Estimated by a model fitted to DFT

trigonal germanium dioxide in No. 152, P_i diffusion, α-quartz, q = +1
functional: estimated r²SCAN
migration barrier: 1.33 eV

cubic germanium in No. 227, vacancy-mediated Ru diffusion on the Ge sublattice, diamond-cubic, q = +1
functional: surrogate r²SCAN
migration barrier: 1.38 eV

cubic magnesium oxide in No. 225, vacancy-mediated Cu diffusion on the Mg sublattice, rock-salt, q = -1
functional: ML-predicted r²SCAN
migration barrier: 2.22 eV

cubic zinc selenide in No. 216, La_i diffusion, zinc-blende, q = +3
functional: ML-r²SCAN
migration barrier: 1.28 eV

GaN in P63mc, Mn migration by the interstitial mechanism, wurtzite, charge +1
functional: ML-estimated r²SCAN
migration barrier: 1.02 eV

cubic yttrium oxide in No. 206, vacancy-mediated S diffusion on the O sublattice, bixbyite, q = 0
functional: estimated r²SCAN
migration barrier: 2.4 eV

cubic zinc sulfide in No. 216, vacancy-mediated Zr diffusion on the Zn sublattice, zinc-blende, q = 0
functional: surrogate r²SCAN
migration barrier: 1.6 eV

tetragonal strontium titanate in No. 140, Re_i diffusion, tetragonal, q = +3
functional: ML-r²SCAN
migration barrier: 1.99 eV

hexagonal zinc oxide in No. 186, Ga_i diffusion, wurtzite, q = +1
functional: estimated HSE
migration barrier: 0.95 eV

In2O3 in Ia-3, Fe migration by the interstitial mechanism, bixbyite, charge 0
functional: surrogate r²SCAN
migration barrier: 0.82 eV

monoclinic zirconia in No. 14, Mo_i diffusion, monoclinic, q = +6
functional: ML-HSE
migration barrier: 2.19 eV

cubic zinc telluride in No. 216, I_i diffusion, zinc-blende, q = -1
functional: estimated r²SCAN
migration barrier: 0.88 eV

SiC in F-43m, P migration by the interstitial mechanism, 3C, charge 0
functional: ML-estimated r²SCAN
migration barrier: 1.48 eV

monoclinic HZO in No. 7, Cr_i diffusion, ordered ferroelectric, q = +3
functional: ML-predicted HSE
migration barrier: 2.66 eV

monoclinic hafnium oxide in No. 14, Fe_i diffusion, monoclinic, q = +1
functional: ML-estimated r²SCAN
migration barrier: 2.86 eV

Si in Fd-3m, Al migration by the interstitial mechanism, diamond-cubic, charge +3
functional: ML-r²SCAN
migration barrier: 1.14 eV

hexagonal molybdenum disulfide in No. 194, Ru_i diffusion, bulk 2H, q = +3
functional: surrogate HSE
migration barrier: 1.38 eV

rhombohedral lithium tantalate in No. 161, W_i diffusion, rhombohedral, q = +3
functional: ML-predicted r²SCAN
migration barrier: 2.46 eV

cubic titanium nitride in No. 225, vacancy-mediated Al diffusion on the N sublattice, rock-salt
functional: ML-r²SCAN
migration barrier: 3.79 eV

cubic cuprous oxide in No. 224, B_i diffusion, cuprite, q = +3
functional: ML-predicted HSE
migration barrier: 0.91 eV

InP in F-43m, Bi migration by the interstitial mechanism, zinc-blende, charge -1
functional: ML-predicted r²SCAN
migration barrier: 1.06 eV

InGaZnO4 in P2/m, H migration by the interstitial mechanism, ordered crystalline, charge -1
functional: ML-predicted r²SCAN
migration barrier: 0.96 eV

monoclinic gallium oxide in No. 12, vacancy-mediated Ni diffusion on the Ga sublattice, β-phase, q = -2
functional: ML-estimated HSE
migration barrier: 2.46 eV

LaAlO3 in R-3c, Sn migration by the interstitial mechanism, rhombohedral, charge +4
functional: surrogate r²SCAN
migration barrier: 2.16 eV

CdTe in F-43m, F migration by the interstitial mechanism, zinc-blende, charge +1
functional: ML-HSE
migration barrier: 1.16 eV

cubic gallium arsenide in No. 216, vacancy-mediated Si diffusion on the As sublattice, zinc-blende, q = -2
functional: ML-HSE
migration barrier: 2.69 eV

cubic SiGe in No. 216, C_i diffusion, ordered zinc-blende, q = -2
functional: ML-r²SCAN
migration barrier: 0.81 eV

La2O3 in P-3m1, Ta migration by the interstitial mechanism, hexagonal, charge 0
functional: estimated r²SCAN
migration barrier: 1.27 eV

Ru in P63/mmc, Cl migration by the vacancy mechanism, hcp, on Ru's site, paired with a vacancy of Ru
functional: surrogate r²SCAN
migration barrier: 1.81 eV

hexagonal boron nitride in No. 194, Cd_i diffusion, hexagonal, q = +2
functional: ML-HSE
migration barrier: 0.33 eV

tetragonal tin dioxide in No. 136, In_i diffusion, rutile, q = +1
functional: surrogate r²SCAN
migration barrier: 0.78 eV

orthorhombic yttrium fluoride in No. 62, B_i diffusion, orthorhombic, q = -1
functional: ML-predicted HSE
migration barrier: 1.07 eV